# Values estimated by a neural network

With ML-r2SCAN with HSE06's shift, we obtain for amorphous Hf47Mo41Al12 oxide (remark: a learned potential made the glass; this method failed a lab check) an estimated Tauc gap energy ET of 4.0 eV.

With an ML model of the study of a defect (r2SCAN+rVV10, against HSE06's band edges, with one trapped carrier's self-interaction removed), we obtain for a substitutional P impurity at the S site in monoclinic Ag1 Li1 S3 Si1 in Cc (remark: further charges may be stable) a ΔEf of the defect at midgap under optimal growth conditions for its formation of 0.9 eV.

Calculations on monoclinic Ge1 Hf1 O6 Zn2 in C2/m with ML-DFT-r2SCAN yield an electron effective mass of 0.3 mₑ.

Calculations on Li4Mn3Cl10 in P4/mbm with ML-DFT-HSE06 yield an estimated band-gap energy of 5.3 eV.

Calculations on monoclinic Sc2 Se2 Te1 in C2/m with ML-DFT-r2SCAN (remark: without LO-TO splitting) yield a highest optical phonon frequency at Γ of 283 cm^-1.

With ML-r2SCAN+U, we obtain for triclinic Ba1 H6 Mn1 O6 Ra1 in P1̄ (remark: without LO-TO splitting) a highest optical phonon frequency at Γ of 3655 cm^-1.

With ML-DFT-HSE06, we obtain for hexagonal Pr1 Rh1 Sb1 in P6₃/mmc (remark: 4f levels left out) an estimated band-gap energy of 0.0 eV.

With ML-r2SCAN+rVV10, we obtain for tetragonal Ag2 Be1 S4 Si1 in I4̄ a formation energy of -0.7 eV per atom.

Calculations on tetragonal Ag2 Al1 La3 in I4₁md with ML-DFT-r2SCAN yield a Drude plasma energy ħΩ_p of 2.7 eV.

Calculations on rhombohedral In1 Mo1 Se2 in R3m with ML-DFT-r2SCAN yield a Drude plasma energy ħΩ_p of 3.2 eV.

With ML-DFT-r2SCAN, we obtain for PdC10N2H10Cl4 in C2/m an electronic contribution to the dielectric constant from r2SCAN of 3.3.

Calculations on the (011̄2) face of rhombohedral Ag1 Cr1 Cs2 F6 in R3̄m (from the bulk band edges) with ML-r2SCAN+U yield a valence band maximum below the vacuum level of 5.0 eV.

With ML-DFT-r2SCAN, we obtain for tetragonal N4 Nd1 O1 Sm2 V1 in P4mm an electron effective mass of 0.5 mₑ.

With ML-DFT-r2SCAN, we obtain for a LaZn₄ contact on AlN (0001̄) an interfacial energy γ of 1.6 J/m².

Calculations on rhombohedral ordered Sr₀.₆₂₅Ca₀.₃₇₅Te in R3̄m with ML-r2SCAN+rVV10 yield a formation energy of -2.0 eV per atom.

With ML-r2SCAN+rVV10 with HSE06 band edges, we obtain for cubic BaS (100)/orthorhombic Ag₃PS₄ (100), lattice match 2 a valence band step from Ag₃PS₄ to BaS of -0.1 eV.

With ML-r2SCAN+rVV10, we obtain for As₅Sb₃₆Se₅₉ glass (remark: a learned potential made the glass) a dens. of 5.1 g/cm³.

Calculations on a Zr₃Au contact on InP (100) with ML-DFT-r2SCAN yield an interfacial energy γ of -1.0 J/m².

Calculations on rhombohedral Cu3 I1 K2 O2 in R3̄m with ML-DFT-r2SCAN yield an electron effective mass of 0.7 mₑ.

Calculations on trigonal O2 Pd1 Ti1 in P3̄m1 with ML-r2SCANh yield a formation energy of -2.2 eV per atom.

Calculations on a PtSn₂ contact on CdTe (110) with ML-DFT-r2SCAN yield an interfacial energy γ of 0.7 J/m².

With ML-r2SCAN with HSE06 band edges, we obtain for a substitutional F impurity at the O site in rhombohedral Cu1 O2 Rh1 in R3̄m (in the growth that favours it most) (remark: further charges may be stable) a defect formation enthalpy with the Fermi energy at midgap of 1.7 eV.

With ML-DFT-r2SCAN, we obtain for tetragonal Rh1 Y5 Zn4 in P4/mmm a Drude plasma energy ħΩ_p of 3.8 eV.

Calculations on amorphous Mg57Si30Ta13 oxide with ML-DFT-HSE06 (remark: a learned potential made the glass) yield an estimated Eg (with band tails) of 5.3 eV.

Calculations on amorphous Hf63Co37 oxide with ML-r2SCAN+rVV10 (remark: a learned potential made the glass) yield a formation energy of -3.1 eV per atom.

With ML-DFT-r2SCAN, we obtain for Cs3KHf2O6 in Ama2 (at 300 K) a kL (no isotope scattering) of 1.0 W m⁻¹ K⁻¹.

With ML-r2SCAN+rVV10, we obtain for 65P₂O₅·28B₂O₃·7La₂O₃ glass (remark: a learned potential made the glass) a dens. of 2.7 g/cm³.

With ML-DFT-r2SCAN, we obtain for a neutral Y vacancy in YS2 in P21/c (Y-rich) an energy of formation of 7.8 eV.

Calculations on F on O's site in Ca2LaNbO6 in R3 with ML-DFT-HSE06 (remark: further charges may be stable) yield a (+1/0) level relative to the valence band maximum of 4.4 eV.

With ML-DFT-HSE06, we obtain for Al4PAs3 in P-43m an estimated band-gap energy of 1.9 eV.

Calculations on orthorhombic O19 Pb10 Rb2 Te2 in Fddd with ML-r2SCAN+U (remark: without LO-TO splitting) yield a highest optical phonon frequency at Γ of 687 cm^-1.

With ML-DFT-HSE06, we obtain for a substitutional Si impurity at the Ga site in triclinic ordered Ga₁.₇₅Al₀.₂₅O₃ in P1̄ (remark: further charges may be stable) a (+1/0) level relative to the valence band maximum of 4.4 eV.